Values estimated by a neural network for materials that may not exist:

According to ML-r2SCAN+U, MnSb3(PO4)6 (P1) has a vibrational Helmholtz free energy at 100 K of 94 meV per atom. At the ML-r2SCAN level, hexagonal Al3Ge2Mo3Ni (P-62m, no. 189) shows a vibrational Helmholtz free energy at 100 K of 40 meV per atom. According to ML-r2SCAN+rVV10, C6H24I2N4O2 (P21/c) has a vibrational Helmholtz free energy at 100 K of 207 meV per atom. At the ML-r2SCAN+rVV10 level, monoclinic CdCl6KLa (P21, no. 4) shows a vibrational Helmholtz free energy at 100 K of 18 meV per atom. At the ML-r2SCAN level, Cu4SnP10 (R3m) shows a vibrational Helmholtz free energy at 100 K of 46 meV per atom. According to ML-r2SCAN, cubic RhSc (Pm-3m, no. 221) has a vibrational Helmholtz free energy at 100 K of 30 meV per atom. According to ML-r2SCAN+rVV10, cubic AcCo2Nb2S5 (Fm-3m, no. 225) has a vibrational Helmholtz free energy at 100 K of 38 meV per atom. According to ML-r2SCAN+U, rhombohedral B2MgO6Si (R-3, no. 148) has a vibrational Helmholtz free energy at 100 K of 115 meV per atom. At the ML-r2SCAN level, trigonal Bi4Sb4Ti3Zr3 (P3m1, no. 156) shows a vibrational Helmholtz free energy at 100 K of 19 meV per atom. According to ML-r2SCAN, tetragonal BaFe4P4Sr (I4/mmm, no. 139) has a vibrational Helmholtz free energy at 100 K of 36 meV per atom. At the ML-r2SCAN level, trigonal Lu2O2S (lutetium oxysulphide) (P-3m1, no. 164) shows a vibrational Helmholtz free energy at 100 K of 50 meV per atom. According to ML-r2SCAN+rVV10, SrCa5Te6 (C2/m) has a vibrational Helmholtz free energy at 100 K of 16 meV per atom. At the ML-r2SCAN+U level, triclinic ClGeMnO6Se2 (P-1, no. 2) shows a vibrational Helmholtz free energy at 100 K of 62 meV per atom. At the ML-r2SCAN+rVV10 level, hexagonal CaCu (P63/mmc, no. 194) shows a vibrational Helmholtz free energy at 100 K of 20 meV per atom. At the ML-r2SCAN+U level, orthorhombic As2LiO8Zn (C2221, no. 20) shows a vibrational Helmholtz free energy at 100 K of 68 meV per atom. At the ML-r2SCAN+rVV10 level, triclinic CrF6Pd2 (P-1, no. 2) shows a vibrational Helmholtz free energy at 100 K of 50 meV per atom.